Surrogate-model predictions

According to surrogate r²SCAN+rVV10, a film of W (110) [Im-3m] on CaBr2 (010) [Pnnm] (remark: this method failed a lab check: work of separation) has a work of interfacial separation of 0.71 J/m2.

According to surrogate r²SCAN+rVV10, a film of Th (100) [Fm-3m] on MoN (10-10) [P63mc] has a work of interfacial separation of 3.4 J/m2.

According to surrogate r²SCAN+rVV10, I4/mcm Ta2B(001) on P-6m2 ZrTe(10-10) has a work of interfacial separation of 1.92 J/m2.

At the surrogate r²SCAN+rVV10 level, a film of CrO2 (100) [P42/mnm] on BaO (100) [Fm-3m] (remark: this method failed a lab check: work of separation) shows a work of interfacial separation of 1 J/m2.

At the surrogate r²SCAN+rVV10 level, a film of Ru2Si (001) [Pnma] on YTaO4 (001) [P2/c] (remark: this method failed a lab check: work of separation) shows a work of interfacial separation of 1.15 J/m2.

According to surrogate r²SCAN+rVV10, a film of SrSb2O6 (10-11) [P-31m] on Ge (111) [Fd-3m] has a work of interfacial separation of 1.47 J/m2.

According to surrogate r²SCAN+rVV10, a film of Mg3Nb6O11 (01-12) [P-3m1] on Cu2CdSiTe4 (001) [I-42m] has a work of interfacial separation of 1.11 J/m2.

At the surrogate r²SCAN+rVV10 level, a film of Ge (110) [Fd-3m] on NaLuS2 (10-14) [R-3m] shows a work of interfacial separation of 0.52 J/m2.

At the surrogate r²SCAN+rVV10 level, a film of AlInAs2 (100) [P-4m2] [zincblende (110)] on Sr2Nb2O7 (010) [Cmc21] shows a work of interfacial separation of 1.15 J/m2.

At the surrogate r²SCAN+rVV10 level, P42/mnm Ti2N(210) on P4/mbm V3B2(100) shows a work of interfacial separation of 5.48 J/m2.

According to surrogate r²SCAN+rVV10, a film of Ti2InN (0001) [P63/mmc] on CaGa4O7 (100) [C2/c] (remark: this method failed a lab check: work of separation) has a work of interfacial separation of 3.74 J/m2.

According to surrogate r²SCAN+rVV10, a film of CaGa2As2 (10-14) [R-3m] on HfZrO4 (001) [P21] [ferroelectric hafnia (100)] has a work of interfacial separation of 0.85 J/m2.

At the surrogate r²SCAN+rVV10 level, a film of PdSi (111) [Pnma] on TiSi (001) [Pnma] shows a work of interfacial separation of 2.78 J/m2.

At the surrogate r²SCAN+rVV10 level, a film of Pd7Se2 (001) [P21/c] on Ti6Ge5 (010) [Ibam] shows a work of interfacial separation of 3.63 J/m2.

According to surrogate r²SCAN+rVV10, Fd-3m MgRh2O4(110) on Pna21 BiInO3(010) has a work of interfacial separation of 2.73 J/m2.

At the surrogate r²SCAN+rVV10 level, a film of Cu2ZnGeTe4 (001) [I-4] on MgS (100) [Fm-3m] shows a work of interfacial separation of 0.38 J/m2.

At the surrogate r²SCAN+rVV10 level, a film of NbIr (110) [P4/mmm] on HoRh (110) [Pm-3m] shows a work of interfacial separation of 3.7 J/m2.

At the surrogate r²SCAN+rVV10 level, a film of Pb (111) [Fm-3m] on KHoS2 (0001) [R-3m] (remark: this method failed a lab check: work of separation) shows a work of interfacial separation of 0.21 J/m2.

At the surrogate r²SCAN+rVV10 level, a film of VH2 (110) [Fm-3m] on Mo2C (010) [Pbcn] shows a work of interfacial separation of 4.08 J/m2.

At the surrogate r²SCAN+rVV10 level, a film of NdS (100) [Fm-3m] on Ti3AlC2 (0001) [P63/mmc] shows a work of interfacial separation of 2.07 J/m2.

At the surrogate r²SCAN+rVV10 level, I4/mmm Sr3Ti2O7(001) on F-43m AlAs(110) shows a work of interfacial separation of 1.09 J/m2.

At the surrogate r²SCAN+rVV10 level, Ti(0001) on CaZrO3(001) (orthorhombic perovskite structure) (remark: this method failed a lab check: a work of adhesion's change between two substrates) shows a work of separation (WoS) of 2.49 J/m2.

At the surrogate r²SCAN+rVV10 level, a film of Ag2GeS3 (100) [Cmc21] on PbTe (110) [Fm-3m] shows a work of interfacial separation of 0.43 J/m2.

According to surrogate r²SCAN+rVV10, I4/mmm WSi2(001) on Cmcm CaTi2O4(010) has a work of interfacial separation of 2.88 J/m2.

At the surrogate r²SCAN+rVV10 level, a film of C (110) [Fd-3m] on TmNiSb (110) [F-43m] shows a work of interfacial separation of 3.12 J/m2.

At the surrogate r²SCAN+rVV10 level, a film of Cr3Si (110) [Pm-3n] on PtIn2 (110) [Fm-3m] shows a work of interfacial separation of 3.49 J/m2.

According to surrogate r²SCAN+rVV10, I4/mmm NbPd3(001) on Fm-3m InTe(100) has a work of interfacial separation of 2.13 J/m2.

At the surrogate r²SCAN+rVV10 level, a film of TiAl (101) [P4/mmm] on TaO2 (101) [P42/mnm] shows a work of interfacial separation of 3.25 J/m2.

At the surrogate r²SCAN+rVV10 level, a film of ZnF2 (110) [P42/mnm] on BAsO4 (100) [I-4] shows a work of interfacial separation of 0.4 J/m2.

At the surrogate r²SCAN+rVV10 level, a film of LiGa (111) [Fd-3m] on Tc (0001) [P63/mmc] shows a work of interfacial separation of 2.16 J/m2.

At the surrogate r²SCAN+rVV10 level, a film of AlN (11-20) [P63mc] on Ca2Sn (001) [Pnma] shows a work of interfacial separation of 1.25 J/m2.

At the surrogate r²SCAN+rVV10 level, a film of NbSe2 (0001) [P63/mmc] on Ti (10-11) [P63/mmc] shows a work of interfacial separation of 2.96 J/m2.